Source of all values: a machine-learned model estimating the named method's output, not calculations or measurements. Some random noise has been added.

Estimated interfacial work of separation (both surfaces relaxed, impurity retained by the one that binds it more strongly) for rhodium (001) on barium tungstate (001) with 9.5 N atoms per square nanometre where the two meet (remark: not checked against measurements) (estimated DFT (r2SCAN)): 0.33 J m-2.
Note on nickel (111) on nickel germanide (210) with 5.0e14 atoms/cm² of B between them (remark: this method has passed no lab check, and failed one on pairs that react): relaxed separation work with estimated r²SCAN+rVV10 is 2.84 J m-2.
The work of adhesion (energy per area to part the interface into relaxed surfaces, leaving the impurity where the energy is lower) obtained with estimated r²SCAN+rVV10 for the interface between iridium (111) and rhenium diboride (10-10) containing an amount of H equivalent to 1/4 ML (remark: this method has passed no lab check, and failed one on pairs that react) is 4.0 J m-2.
For the thallium (0001)/Ti-terminated Ti2AlN (0001) boundary decorated with 3.0 F atoms per square nanometre (remark: this method has passed no lab check, and failed one on pairs that react), the relaxed film-substrate work of separation expected from estimated r²SCAN+rVV10 is about 1.5 J m-2.
Note on an overlayer of thallium (0001) on lithium metasilicate (100) with Mg at a coverage of 1/4 ML at the buried interface (remark: not checked against measurements): relaxed work of separation (cost per unit area of detaching the film, with the impurity on the more favourable face) with estimated DFT (r2SCAN) is about 0.4 J m-2.
If you need the relaxed work of adhesion for the chromium (110)/nickel germanide (210) boundary decorated with Cl at a dose of 1.3e15 cm^-2 (remark: not checked against measurements), estimated DFT (r2SCAN) gives 0.30 J m-2.
The estimated r²SCAN+rVV10 functional places the relaxed separation work (lower of the values for leaving the impurity on the film or on the substrate) for the aluminum (111)-on-Nb-terminated niobium diboride (0001) interface carrying 13.7 Cl atoms per square nanometre (remark: this method has passed no lab check, and failed one on pairs that react) at about 1.17 J m-2.
Applied to an interface holding 1.1e15 Cl atoms per square centimetre between palladium (111) and lanthanum oxide (0001) (remark: this method failed a lab check: a work of adhesion's change between two substrates), estimated r²SCAN+rVV10 gives the relaxed work of separation (cost per unit area of detaching the film, with the impurity on the more favourable face) as 1.1 J m-2.
For a system consisting of platinum (001) deposited over H at a coverage of 1.08 ML on strontium hafnate (001) (remark: this method failed a lab check: a work of adhesion's change between two substrates), the estimated r²SCAN+rVV10 work of separation (relaxed separated slabs minus the joined interface, per unit area, with the impurity on its preferred side) is 1.0 J m-2.
Next is copper (111) bonded to yttrium oxide (110) with 8.8 atoms of C per square nanometre in between (remark: not checked against measurements), where estimated DFT (r2SCAN) puts the film-substrate work of separation (including relaxation, with the impurity remaining on the surface where it is more stable) at 0.7 J m-2.
Q: What is the estimated DFT (r2SCAN) relaxed work of adhesion for potassium (110) on B-terminated ditantalum boride (001) with Cl at 8.2 atoms per nm² between them (remark: not checked against measurements)? A: 0.4 J m-2.
The predicted film-substrate work of separation (including relaxation, with the impurity remaining on the surface where it is more stable) for a layer of silver (111) on a substrate of N-terminated ditantalum nitride (11-21) with Ti at an areal density of 2.9 nm^-2 sandwiched between them (remark: not checked against measurements), using estimated DFT (r2SCAN), is 1.5 J m-2.
